Estimates for ideal, clean interfaces

Within surrogate r2SCAN+rVV10, tantalum monoboride (111) [Cmcm]/aluminum antimonide (110) [F-43m] (remark: this method failed a lab check: work of separation) is found to have a work per unit area to separate the interface into two free surfaces of 2.14 J/m^2.

Within surrogate r2SCAN+rVV10, Pm-3m HfIr3(100) on Pnma NiGe(011) is found to have a work per unit area to separate the interface into two free surfaces of 4.06 J/m^2.

Within surrogate r2SCAN+rVV10, IrGe(001) [Pnma]/HgIn(11-20) [R-3m] is found to have a work per unit area to separate the interface into two free surfaces of 1.89 J/m^2.

Zr5Al3C(0001) [P6_3/mcm]/tin selenide (100) [Pnma] was studied in surrogate r2SCAN+rVV10 (remark: this method failed a lab check: work of separation), where its work per unit area to separate the interface into two free surfaces equals 1.92 J/m^2.

dinickel silicide (001) [Pnma]/barium hexafluorostannate (01-12) [R-3] was studied in surrogate r2SCAN+rVV10 (remark: this method failed a lab check: work of separation), where its work per unit area to separate the interface into two free surfaces equals 0.76 J/m^2.

copper(110) [Fm-3m]/tantalum ditelluride (20-1) [C2/m] was studied in surrogate r2SCAN+rVV10, where its work per unit area to separate the interface into two free surfaces equals 1.24 J/m^2.

lanthanum oxyselenide (0001) [P-3m1]/Ba2ZrO4(001) [I4/mmm] was studied in surrogate r2SCAN+rVV10, where its work per unit area to separate the interface into two free surfaces equals 0.62 J/m^2.

beryllium selenide (100) [F-43m]/praseodymium aluminate (11-20) [R-3c] was studied in surrogate r2SCAN+rVV10, where its work per unit area to separate the interface into two free surfaces equals 1.57 J/m^2.

yttrium tetraboride (100) [P4/mbm]/CaAgAs(0001) [P-62m] was studied in surrogate r2SCAN+rVV10 (remark: this method failed a lab check: work of separation), where its work per unit area to separate the interface into two free surfaces equals 1.85 J/m^2.

Within surrogate r2SCAN+rVV10, P213 RhSi(110) on F-43m ZnSe(110) (remark: this method failed a lab check: work of separation) is found to have a work per unit area to separate the interface into two free surfaces of 0.79 J/m^2.

selenium(10-10) [P3_121]/lead sulfide (100) [Fm-3m] was studied in surrogate r2SCAN+rVV10, where its work per unit area to separate the interface into two free surfaces equals 0.38 J/m^2.

Within surrogate r2SCAN+rVV10, AuSn(10-10) [P6_3/mmc]/magnesium oxide (100) [Fm-3m] (remark: this method failed a lab check: work of separation) is found to have a work per unit area to separate the interface into two free surfaces of 0.41 J/m^2.